These calculated values have been blurred a little, so none is exact

Q: What does approximate DFT-HSE06 give for the N_O–Ba_Hf pair in baddeleyite-type hafnia?
A: The (2+/−) CTL above the VBM is 2.08 eV.